Estimates, from a fitted model

# ML-estimated c-axis lattice constant [Å]; ML-estimated modulus of rigidity [GPa]; ML-estimated melting point [kelvins]
Ba0.56Sr0.44Pb3 (P6_3/mmc, #194), 17.40 16.4 975
Mg2SiC2 (P4_2/mbc, #135), 10.09 71 1750
ScFe4Sb2 (P4_2/mnm, #136), 4.736 39.4 1428
MnSnOsO6 (P321, #150), 5.91 67 1390
Pr6Pt13Pb (I4/mcm, #140), 9.59 58 2002
HfSi0.92Sn0.08S (P4/nmm, #129), 9.38 95 1953
LiNbSc0.0304In0.0016O3 (R3c, #161), 15.08 62 1506
Er26Sn9Ru8 (P4/mbm, #127), 6.82 38.2 1528
V2S2C (R-3m, #166), 15.73 53 1703
K3NaP2H2O6 (P-3m1, #164), 7.60 17.2 919
SmAgSeF (P4/nmm, #129), 9.19 33.3 1518
EuBi1.92Sb0.08IO4 (P4/mmm, #123), 10.00 31.3 1361
Sr3Fe2SeO9 (P6_3/mmc, #194), 11.73 61 1590
Ca0.4Sr0.6Co1.96As2 (I4/mmm, #139), 12.25 41.4 1378
Ni2CeB2N (I4/mmm, #139), 8.97 88 1856
Ca3Ir2 (R-3, #148), 13.42 26.4 1285